1. La2Al5ZnIr2Pt2(11-21) surface [P321, No. 150]: ML-RPBE DFT (RPBE) adsorption energy for H* -0.50 eV
2. Sr2Zn2Re5N11 [P-1, No. 2]: ML-HSE06 ε_inf 8.1
3. BaF2(111)/Ba4Sb2O(001): ML-r2SCAN+rVV10 with HSE06 band edges VBM of BaF2 relative to Ba4Sb2O -6.12 eV
4. Y2PtAu [P21/m]: ML-r2SCAN modulus of rigidity 29.6 GPa
5. YMg2GeN [P4/mmm, No. 123]: ML-PBEsol+SOC resistivity ρ at 300 K 40.5 μΩ cm
6. MgV2O2F6 [P1], at 300 K: ML-r2SCAN+U isotopically pure lattice thermal conductivity 3.5 W/(m K)
7. Pt7Zn [Immm, No. 71]: ML-PBEsol resistivity ρ at 300 K 17.8 μΩ cm
8. BaZn2In3 [P6/mmm, No. 191]: ML-r2SCAN ω_p 6.14 eV